compound & symmetry & system & functional & remark & result \\
\hline
Ge₀.₆In₀.₄O₁.₈/GaN insulator-semiconductor interface & - & - & ML-r2SCAN with hybrid band edges & a learned potential made the glass; this method failed a lab check & conduction-band offset ΔEc (barrier for electrons) -0.43 eV \\
PbHfO₃/SrHfO₃ (substrate: BiAlO₃(001)) & - & - & an ML model of a dielectric-dependent hybrid+SOC & this method failed a lab check & electron barrier from PbHfO₃ into SrHfO₃ 1.81 eV \\
CdMg₂Se₂Te(101̄0) surface & P6₃mc & - & ML-r2SCAN+rVV10 & - & E_surf 0.47 J/m^2 \\
manganese metal & Fm3̄m & single magnesium impurity atom & ML-DFT-r2SCAN & - & solution enthalpy referenced to the pure solute element 0.35 eV \\
C₉H₆BrN & P2₁/c & - & ML-r2SCAN+rVV10 & - & electron effective mass m* 4.8 m_0 \\
Zn₀.₁₈₇₅Mg₀.₈₁₂₅S₀.₅₆₂₅Se₀.₄₃₇₅/SiGe (Ge content 90.625%) (substrate: Ge(001)) & - & - & ML-HSE06+SOC & this method failed a lab check & hole barrier from Zn₀.₁₈₇₅Mg₀.₈₁₂₅S₀.₅₆₂₅Se₀.₄₃₇₅ into Si₀.₀₉₃₇₅Ge₀.₉₀₆₂₅ -2.29 eV \\
AgCa₂LaS₄ & P2/m & - & ML-DFT-r2SCAN & - & static k value 19.5 \\
Mo₂STe₃(001) surface & Cmce & - & ML-r2SCAN+rVV10 & - & ionisation energy 5.08 eV \\
Al₄As₃P & P4̄3m & P antisite on the As site (P_As), in the growth that favours it most & ML-r2SCAN+rVV10 with HSE06 band edges & further charges may be stable & energy of defect formation with the Fermi level at the gap centre 0.05 eV \\
BiRu in contact with Al₂O₃ & - & - & ML-DFT-r2SCAN & a learned potential made the glass; this method failed a lab check & Φm,eff 4.23 eV \\
Br₄Pd & P2/m & - & ML-r2SCAN+rVV10 & - & electron effective mass m* 0.92 m_0 \\
Al₂Be₂O₅(310) surface & Pna2₁ & - & ML-r2SCAN+rVV10 & - & E_surf 1.94 J/m^2 \\
GeN₂Zr & R3̄m & Ge antisite on the Zr site (Ge_Zr), in the growth that favours it most & ML-r2SCAN with HSE06 band edges & further charges may be stable & energy of defect formation with the Fermi level at the gap centre 0.73 eV \\
Ca₂Cd₁₅Sc₂(101̄1) surface & R3̄m & - & ML-DFT-r2SCAN & - & work function 3.77 eV \\
Au₂GaInO₄ & P3̄m1 & - & ML-DFT-r2SCAN & - & average lattice thermal conductivity κL at room temperature without isotope scattering (Boltzmann transport equation, r2SCAN) 14.8 W/m·K \\
hafnium disulphide & P6₃/mmc & interstitial H (Hᵢ) & ML-r2SCAN+rVV10 with HSE06 band edges & further charges may be stable & (+1/0) donor level above the valence band 1.81 eV \\